## Mg2GeO4 [Imma], Ga on Ge's site
ML-r2SCAN, against HSE06's band edges results
distance of the deepest charge transition level from the closer band edge: 1.67 eV

## Zn2GaO2N [Cmc21], interstitial F
ML-r2SCAN, against HSE06's band edges results
distance of the deepest charge transition level from the closer band edge: 1.03 eV

## monoclinic Ca2Cd4Po2SeI6 [Pc, no. 7], interstitial H
ML-r2SCAN+rVV10, against HSE06's band edges results
distance of the deepest charge transition level from the closer band edge: 0.84 eV

## MgCd3Te4 [P-43m], interstitial Li
ML-r2SCAN+rVV10, against HSE06's band edges results
distance of the deepest charge transition level from the closer band edge: 0.174 eV

## monoclinic BiInTe3 [P21/m, no. 11], interstitial C
ML-r2SCAN+rVV10, against HSE06's band edges results
distance of the deepest charge transition level from the closer band edge: 0.299 eV

## cubic ordered Cd0.875Zn0.125Te [F-43m, no. 216], Cu-on-Cd substitution
ML-r2SCAN+rVV10, against HSE06's band edges results
distance of the deepest charge transition level from the closer band edge: 0.51 eV

## Ti3O3N2 [Cmcm], Ga on Ti's site
ML-r2SCAN, against HSE06's band edges results
distance of the deepest charge transition level from the closer band edge: 0.74 eV

## BaSiO3 [P4mm], Fe on Si's site
ML-r2SCAN, against HSE06's band edges results
distance of the deepest charge transition level from the closer band edge: 1.73 eV

## Cu2Al2Se3S [C2], As on Se's site
ML-r2SCAN, against HSE06's band edges results
distance of the deepest charge transition level from the closer band edge: 0.87 eV

## Ga4Sb3As [P-43m], Ru on Ga's site
ML-r2SCAN+rVV10, against HSE06's band edges results
distance of the deepest charge transition level from the closer band edge: 0.184 eV

## monoclinic rubidium tellurite (Rb2TeO3) [C2/m, no. 12], interstitial H
ML-r2SCAN, against HSE06's band edges results
distance of the deepest charge transition level from the closer band edge: 1.92 eV

## monoclinic scandium oxyorthosilicate (Sc2SiO5) [C2/c, no. 15], interstitial Mg
ML-r2SCAN, against HSE06's band edges results
distance of the deepest charge transition level from the closer band edge: 1.23 eV

## orthorhombic KAg2NbSe4 [Ama2, no. 40], La-on-Nb substitution
ML-r2SCAN+rVV10, against HSE06's band edges results
distance of the deepest charge transition level from the closer band edge: 0.81 eV

## tetragonal silver bismuth tetraiodide (AgBiI4) [P4122, no. 91], interstitial N
ML-r2SCAN+rVV10, against HSE06's band edges results
distance of the deepest charge transition level from the closer band edge: 1.16 eV

## tetragonal dicalcium silicate (Ca2SiO4) [I-42d, no. 122], interstitial Na
ML-r2SCAN, against HSE06's band edges results
distance of the deepest charge transition level from the closer band edge: 0.79 eV

## hexagonal BaSn3O4 [P-62c, no. 190], interstitial Al
ML-r2SCAN, against HSE06's band edges results
distance of the deepest charge transition level from the closer band edge: 1.02 eV

## tetragonal CdZnGe2P4 [I-4, no. 82], interstitial Cu
ML-r2SCAN, against HSE06's band edges results
distance of the deepest charge transition level from the closer band edge: 0.308 eV

## trigonal SrCa2O3 [P-3m1, no. 164], interstitial H
ML-r2SCAN, against HSE06's band edges results
distance of the deepest charge transition level from the closer band edge: 1.49 eV

## tetragonal BeZnTe2 [I-42d, no. 122], Sn-on-Te substitution
ML-r2SCAN+rVV10, against HSE06's band edges results
distance of the deepest charge transition level from the closer band edge: 1.21 eV

## monoclinic Ag2CdSiTeS3 [Cm, no. 8], Pd-on-Ag substitution
ML-r2SCAN, against HSE06's band edges results
distance of the deepest charge transition level from the closer band edge: 0.50 eV

## tetragonal CuZn2GaTe4 [I-42m, no. 121], Hg-on-Ga substitution
ML-r2SCAN, against HSE06's band edges results
distance of the deepest charge transition level from the closer band edge: 0.174 eV

## cubic K2MnAl(CN)6 [Fm-3m, no. 225], interstitial H
ML-r2SCAN+rVV10, against HSE06's band edges results
distance of the deepest charge transition level from the closer band edge: 1.71 eV

## WS2 [P63/mmc], Ru on W's site
ML-r2SCAN+rVV10, against HSE06's band edges results
distance of the deepest charge transition level from the closer band edge: 0.62 eV

## orthorhombic magnesium orthovanadate (Mg3V2O8) [Cmce, no. 64], Li-on-Mg substitution
ML-r2SCAN, against HSE06's band edges results
distance of the deepest charge transition level from the closer band edge: 1.01 eV

## GaSb [P63mc], interstitial F
ML-r2SCAN, against HSE06's band edges results
distance of the deepest charge transition level from the closer band edge: 0.096 eV

## Ge3CdO8 [P1], interstitial Ni
ML-r2SCAN, against HSE06's band edges results
distance of the deepest charge transition level from the closer band edge: 1.66 eV

## rhombohedral Ca3TiGa3Fe3CO16 [R3c, no. 161], Al-on-Ga substitution
ML-r2SCAN, against HSE06's band edges results
distance of the deepest charge transition level from the closer band edge: 0.65 eV

## monoclinic YSc3O6 [P21/m, no. 11], Sr-on-Sc substitution
ML-r2SCAN, against HSE06's band edges results
distance of the deepest charge transition level from the closer band edge: 0.69 eV

## InTa7O19 [P-6c2], interstitial N
ML-r2SCAN, against HSE06's band edges results
distance of the deepest charge transition level from the closer band edge: 1.78 eV

## SbS2 [C2/m], Zr on Sb's site
ML-r2SCAN+rVV10, against HSE06's band edges results
distance of the deepest charge transition level from the closer band edge: 0.59 eV

## orthorhombic ordered Sn0.75Ge0.25O2 [Immm, no. 71], Ga-on-Ge substitution
ML-r2SCAN, against HSE06's band edges results
distance of the deepest charge transition level from the closer band edge: 0.78 eV

## trigonal NaCuMgTe2 [P3m1, no. 156], interstitial H
ML-r2SCAN, against HSE06's band edges results
distance of the deepest charge transition level from the closer band edge: 0.439 eV